BaSrOCl2 (I4/m)
functional: ML-r²SCAN
mean lattice thermal conductivity with one isotope of each element at 300 K by the Boltzmann equation in r2SCAN: 1.00 W/(m K)

CaHg2Se3 (Imm2), temperature: 300
functional: ML-r²SCAN
mean lattice thermal conductivity with one isotope of each element at 300 K by the Boltzmann equation in r2SCAN: 0.46 W/(m K)